Estimates for ideal, clean interfaces

Compound & Method & Remark & Result \\
\hline
PdCoO$_2$ (01-12)/Ir$_2$P (111) interface & estimated r2SCAN+rVV10 & - & ideal work of separation (W$_{sep}$) 2.1 J/m^2 \\
Ta$_2$Se (001)/Bi$_2$GeO$_5$ (100) interface & estimated r2SCAN+rVV10 & this method failed a lab check: work of separation & ideal work of separation (W$_{sep}$) 0.3 J/m^2 \\
CoS$_2$ (100)/Ba$_3$GeO (010) interface & estimated r2SCAN+rVV10 & this method failed a lab check: work of separation & ideal work of separation (W$_{sep}$) 1.2 J/m^2 \\
TaN (10-10) (P-6m2)/TaGe$_2$ (0001) interface & estimated r2SCAN+rVV10 & - & ideal work of separation (W$_{sep}$) 1.9 J/m^2 \\
NaScO$_2$ (10-14)/ZnIn$_2$Te$_4$ (100) interface & estimated r2SCAN+rVV10 & - & ideal work of separation (W$_{sep}$) 0.2 J/m^2 \\
Zr$_5$Te$_4$ (110)/CsAgO (110) interface & estimated r2SCAN+rVV10 & this method failed a lab check: work of separation & ideal work of separation (W$_{sep}$) 0.9 J/m^2 \\
Ir (001) on an Y-terminated YB$_2$ (11−21) (aluminium diboride structure) substrate & estimated r2SCAN+rVV10 & this method has passed no lab check, and failed one on pairs that react & separation work 4 J/m^2 \\
Co (0001) on a Si$_3$N$_4$ (0001) (α-silicon nitride structure) substrate & estimated r2SCAN+rVV10 & this method failed its lab check & separation work 2.7 J/m^2 \\
TiB$_2$ (0001)/cubic CdS (111)B interface & estimated r2SCAN+rVV10 & this method failed a lab check: work of separation & ideal work of separation (W$_{sep}$) 3.8 J/m^2 \\
Im-3m Na(110) on Pnnm RuSb2(110) & estimated r2SCAN+rVV10 & this method failed a lab check: work of separation & ideal work of separation (W$_{sep}$) 1.1 J/m^2 \\
Ir$_3$Si$_4$ (100)/PtGe (001) interface & estimated r2SCAN+rVV10 & - & ideal work of separation (W$_{sep}$) 3.5 J/m^2 \\
BaZrN$_2$ (001)/ZnF$_2$ (100) interface & estimated r2SCAN+rVV10 & - & ideal work of separation (W$_{sep}$) 0.8 J/m^2 \\